Read every value below as a machine-learned estimate of what the stated method would give, not as a calculation or measurement. Some random noise has been added.

The surrogate HSE06 functional places the pair binding energy (isolated defects minus complex) for neutral defects for the N_i–Sb_Te complex in ZnTe at 1.35 eV.
With the surrogate HSE06 functional, the pairing energy (neutral pair from neutral constituents, positive = bound) for the W(i)–Co(i) pair in diamond cubic Si works out to 1.4 eV.
The surrogate r²SCAN data give the separation energy per unit area (after relaxation, impurity kept on the side that minimizes the energy) for Cu3Au (111) on rutile-type IrO2 (101) with H at a dose of 8.2e14 cm^-2 between them (remark: not checked against measurements) as 1.28 J/m^2.
The interfacial work of separation obtained with surrogate r2SCAN+rVV10 for Ba (110) deposited over an amount of H equivalent to 0.67 ML on rock salt-type VC (110) (remark: this method has passed no lab check, and failed one on pairs that react) is about 2.44 J/m^2.
The surrogate HSE06 functional places the binding energy for neutral defects (energy released on pairing) for a substitutional Sb dopant complexed with a substitutional C dopant in α-Ge at 0.3 eV.
If you need the impurity-modified work of separation for the Be (0001)/Ti-terminated aluminium diboride-type TiB2 (0001) interface with 6.3 N atoms per square nanometre (remark: this method has passed no lab check, and failed one on pairs that react), surrogate r2SCAN+rVV10 gives 4.06 J/m^2.
The surrogate HSE06 prediction for the pair binding energy for neutral defects (energy cost of separating the pair) of a Sb dopant on a N site next to a Se dopant on a N site (Sb_N–Se_N) in β-Si₃N₄ (No. 176) is about 1.06 eV.
At the surrogate HSE06 level, the total binding energy (fully separated minus clustered, neutral charge states throughout) for a vacancy with one In and three Te on neighbouring lattice sites in Ge is 7.5 eV.
Q: What is the surrogate r²SCAN work of separation after relaxation for an overlayer of TiN (001) on MnP-type PtSi (011) with 3.4e14 H atoms per square centimetre at the buried interface (remark: not checked against measurements)? A: 0.8 J/m^2.
When Sb on Ge's site next to W on Ge's site in diamond-cubic Ge (Fd-3m) is treated with surrogate HSE06, the binding energy Eb for neutral pair from neutral constituents (energy released on pairing) is 1.1 eV.
Our surrogate HSE06 estimate of the binding energy (positive if they attract) (between neutral defects) for boron in an interstitial position neighboring sulfur in an interstitial position in diamond cubic Si (Fd3̄m, cubic) is 1.85 eV.
What does surrogate r²SCAN give for the dopant segregation energy of the PtGa2 (fluorite type)/Si (111) heterointerface hosting interstitial N (remark: an idealized interface)? -1.4 eV.
For the impurity-modified work of separation for Cr (110)/rock salt-type VN (110) with 1/2 ML of C between film and substrate (remark: not checked against measurements), the surrogate r²SCAN value is 2.6 J/m^2.
